formula & method & remark & predicted optical band gap E_g from the Tauc plot [eV] \\
\hline
amorphous Ge44Sb9Se37P10 & ML-r2SCAN with HSE06's shift & a learned potential made the glass; this method failed a lab check & 0.6 \\